Machine-learning estimates, not calculations

Calculations on a Be (10-10)/AlF3 (01-12) stack with ML-predicted r2SCAN+rVV10 (remark: this method failed a lab check: work of separation) yield a work of separation of 0.72 J/m².

Calculations on a Ta4AlC3 (0001)/PdSi (111) stack with ML-predicted r2SCAN+rVV10 yield a work of separation of 4.3 J/m².

With ML-predicted r2SCAN+rVV10, we obtain for a NdGa2 (10-12)/Zr2Ni (101) stack a work of separation of 2.89 J/m².

With ML-predicted r2SCAN+rVV10, we obtain for a PbTi3O7 (001)/ε-GaSe (0001) stack a work of separation of 0.38 J/m².

With ML-predicted r2SCAN+rVV10, we obtain for a MoB (001)/BiI3 (0001) stack (remark: this method failed a lab check: work of separation) a work of separation of 0.5 J/m².

With ML-predicted r2SCAN+rVV10, we obtain for Pnma IrSi(011) on Cmcm BaPdS2(010) (remark: this method failed a lab check: work of separation) a work of separation of 1.65 J/m².

With ML-predicted r2SCAN+rVV10, we obtain for a TiSb2 (110)/SiO2 (101) [P41212] stack (remark: this method failed a lab check: work of separation) a work of separation of 2.13 J/m².

With ML-predicted r2SCAN+rVV10, we obtain for CuAu (101)/brookite-type TiO2 (110) (remark: this method failed a lab check: a work of adhesion's change between two substrates) a work of separation of 0.69 J/m².

Calculations on a FeSe2 (010)/MgTe2 (110) stack with ML-predicted r2SCAN+rVV10 yield a work of separation of 0.71 J/m².

Calculations on a PtIn2 (111)/Th2N2Te (101) stack with ML-predicted r2SCAN+rVV10 (remark: this method failed a lab check: work of separation) yield a work of separation of 0.98 J/m².

Calculations on a Be (0001)/CsN3 (100) stack with ML-predicted r2SCAN+rVV10 (remark: this method failed a lab check: work of separation) yield a work of separation of 0.62 J/m².

With ML-predicted r2SCAN+rVV10, we obtain for P6/mmm SrPd5(10-10) on P63/mmc AuSn(10-10) a work of separation of 3.25 J/m².